Ga3 Mn8 Sr3 [Immm] by ML-r²SCAN → interband part of Im ε(ω) at a photon energy of 0.75 eV 34.1